Calculated results with some random noise added

1. silicon, Ge-vacancy complex (Ge_Si–v_Si): approximate HSE binding energy (positive if they attract) (Ge_Si(0) + v_Si(+1) → Ge_Si–v_Si(+1)) 0.02 eV